Calculated results with some random noise added

{"formula": "hexagonal gallium(III) nitride", "case": "Li_i–Li_Ga", "xc": "approximate HSE06", "(0/-) level relative to the valence band maximum [eV]": 0.23}
{"formula": "monoclinic hafnia", "sg": "P2_1/c", "case": "Si_Hf–Lu_Hf", "xc": "approximate HSE06", "(0/-) level relative to the valence band maximum [eV]": 1.06}